According to ML-r2SCAN+rVV10, SiNi3Pt2S6Br6 (R-3m, rhombohedral) has a formation energy of -0.6 eV/atom.
According to ML-r2SCAN, amorphous 59.4HfO2-21.2Al2O3-19.4ZrO2 (mol%) (remark: a learned potential made the glass) has a dielectric constant κ (static) of 17.
According to ML-r2SCAN, Y on amorphous HfSiO4, with 4.5 interfacial O atoms per nm² (remark: a learned potential made the glass) has a work of separation W_sep without relaxation of 3.1 J/m2.
At the ML-r2SCAN level, the (001) face of La3Zn4In4 (Immm, orthorhombic) shows an E_vac − EF of 3.4 eV.
According to ML-r2SCAN+U, CaMnF4 (I4_1/amd, tetragonal) has an electron effective mass m* of 0.6 mₑ.
According to an ML model of a learned potential, a-Ga19Te45Se36 has a dens. of 5.1 g/cm³.
According to ML-r2SCAN+rVV10, the (201) surface of VBiO4 (P-421m) has an E_surf of 0.6 J/m2.
At the ML-r2SCAN level, H16C29N14O11 (R-3, rhombohedral) (remark: without LO-TO splitting) shows a highest Γ-point phonon frequency of 3233 1/cm.